Estimates for ideal, clean interfaces

Pm-3m HoHg(110) on F-43m CdSe(110)
functional: ML-predicted r²SCAN+rVV10
remark: this method failed a lab check: work of separation
work per unit area to separate the interface into two free surfaces: 1.54 J/m²

indium germanate (111)/hafnium silicate (110) junction
functional: ML-predicted r²SCAN+rVV10
work per unit area to separate the interface into two free surfaces: 1.56 J/m²

indium (101) on Li-terminated lithium aluminate (101)
functional: ML-predicted r²SCAN+rVV10
remark: this method failed a lab check: a work of adhesion's change between two substrates
reversible work per unit area to separate the interface into two free surfaces: 0.5 J/m²

titanium monosilicide (210)/Ga3PO7 (11-20) junction
functional: ML-predicted r²SCAN+rVV10
remark: this method failed a lab check: work of separation
work per unit area to separate the interface into two free surfaces: 2.19 J/m²

Ir(001) on HfSi2(101) (C49 structure)
functional: ML-predicted r²SCAN+rVV10
remark: this method has passed no lab check, and failed one on pairs that react
reversible work per unit area to separate the interface into two free surfaces: 5.13 J/m²

V2MoO8 (010)/rhombohedral indium monoselenide (0001) junction
functional: ML-predicted r²SCAN+rVV10
work per unit area to separate the interface into two free surfaces: 0.27 J/m²

P-3m1 HfTe2(0001) on Fm-3m ScS(100)
functional: ML-predicted r²SCAN+rVV10
work per unit area to separate the interface into two free surfaces: 0.58 J/m²

V3B2 (100)/PdCoO2 (01-12) junction
functional: ML-predicted r²SCAN+rVV10
work per unit area to separate the interface into two free surfaces: 3.83 J/m²

LaMg (100)/titanium digermanide (111) junction
functional: ML-predicted r²SCAN+rVV10
work per unit area to separate the interface into two free surfaces: 2.8 J/m²

Pnma Pt3Ge2(101) on Pnma CuSbS2(100)
functional: ML-predicted r²SCAN+rVV10
remark: this method failed a lab check: work of separation
work per unit area to separate the interface into two free surfaces: 1.16 J/m²

tantalum disilicide (0001)/nickel (100) junction
functional: ML-predicted r²SCAN+rVV10
work per unit area to separate the interface into two free surfaces: 5.3 J/m²

AuSn4 (010)/nickel ditelluride (0001) junction
functional: ML-predicted r²SCAN+rVV10
work per unit area to separate the interface into two free surfaces: 0.53 J/m²

I41/amd WB(112) on P4/nmm SnO(001)
functional: ML-predicted r²SCAN+rVV10
remark: this method failed a lab check: work of separation
work per unit area to separate the interface into two free surfaces: 1.19 J/m²

zirconium dodecaboride (110)/titanium aluminum carbide 312 (0001) junction
functional: ML-predicted r²SCAN+rVV10
work per unit area to separate the interface into two free surfaces: 5.35 J/m²

tungsten carbide (10-10)/Nb3B2 (100) junction
functional: ML-predicted r²SCAN+rVV10
work per unit area to separate the interface into two free surfaces: 5.29 J/m²

nickel germanide (001)/dicalcium silicate (100) junction
functional: ML-predicted r²SCAN+rVV10
remark: this method failed a lab check: work of separation
work per unit area to separate the interface into two free surfaces: 1.16 J/m²

Fm-3m Rh2P(100) on R-3m PdCoO2(0001)
functional: ML-predicted r²SCAN+rVV10
work per unit area to separate the interface into two free surfaces: 4.45 J/m²

Ti5Si4 (100)/Ti3B4 (001) junction
functional: ML-predicted r²SCAN+rVV10
work per unit area to separate the interface into two free surfaces: 3.31 J/m²

Ti8C5 (01-12)/titanium hydride (112) junction
functional: ML-predicted r²SCAN+rVV10
work per unit area to separate the interface into two free surfaces: 3.1 J/m²

indium bismuthide (102)/PdHg (101) junction
functional: ML-predicted r²SCAN+rVV10
work per unit area to separate the interface into two free surfaces: 1.22 J/m²

P4/mmm TiAl(101) on Pm-3n Nb3Ge(111)
functional: ML-predicted r²SCAN+rVV10
work per unit area to separate the interface into two free surfaces: 3.35 J/m²

zirconium pentatelluride (010)/yttrium tetraboride (100) junction
functional: ML-predicted r²SCAN+rVV10
work per unit area to separate the interface into two free surfaces: 1.32 J/m²

cubic carbon (100)/Na2PtO2 (001) junction
functional: ML-predicted r²SCAN+rVV10
work per unit area to separate the interface into two free surfaces: 1.14 J/m²

Pm-3m HoMg(100) on P63/m Nb3Te4(10-10)
functional: ML-predicted r²SCAN+rVV10
work per unit area to separate the interface into two free surfaces: 2.21 J/m²